ScMnCu2SiO7 in R-3c / ML-r2SCAN+U / modulus of elasticity in shear 69 GPa
Nb3Rh2Co in P4/mmm / ML-r2SCAN meta-GGA / modulus of elasticity in shear 69 GPa
Ca6YSe8 in Fm-3m / ML-r2SCAN+rVV10 / modulus of elasticity in shear 24.6 GPa
Sr3UO6 (tristrontium uranate) in P2_1/c / ML-r2SCAN+U / modulus of elasticity in shear 43.7 GPa
Sr6PtAg2 in P2_1/c / ML-r2SCAN meta-GGA / modulus of elasticity in shear 9.5 GPa
Li3S4 in P1 / ML-r2SCAN+rVV10 / modulus of elasticity in shear 13.0 GPa
Tl2OsO5 in Pnma / ML-r2SCAN meta-GGA / modulus of elasticity in shear 14.2 GPa
KTi2Mg9 in P6/mmm / ML-r2SCAN meta-GGA / modulus of elasticity in shear 21.0 GPa
AgYZn2Ga2 in P-3m1 / ML-r2SCAN meta-GGA / modulus of elasticity in shear 46.3 GPa
Sb4(BO4)(PO4)3 in Imm2 / ML-r2SCAN meta-GGA / modulus of elasticity in shear 28.5 GPa
Ag2GeSeS4 in P1 / ML-r2SCAN+rVV10 / modulus of elasticity in shear 12.7 GPa
Sc2Pd3Bi3 in Pmmm / ML-r2SCAN meta-GGA / modulus of elasticity in shear 20.2 GPa
LaPd4In3 in R-3m / ML-r2SCAN meta-GGA / modulus of elasticity in shear 28.1 GPa
Y10NiCd3 in P63/mmc / ML-r2SCAN meta-GGA / modulus of elasticity in shear 24.3 GPa
CoRh8 in I4/mmm / ML-r2SCAN meta-GGA / modulus of elasticity in shear 146 GPa
TiRu3Ge2 in P-3m1 / ML-r2SCAN meta-GGA / modulus of elasticity in shear 113 GPa